Estimates for ideal, clean interfaces

{"compound": "GeSe(001) (Pnma)/CuGaSe2(110) (I-42d) junction", "method": "ML-predicted r2SCAN+rVV10", "work of separation W_sep [J/m^2]": 0.45}
{"compound": "Fm-3m Au(110) on R-3 ZnPdF6(12-32)", "method": "ML-predicted r2SCAN+rVV10", "remark": "this method failed a lab check: work of separation", "work of separation W_sep [J/m^2]": 1.08}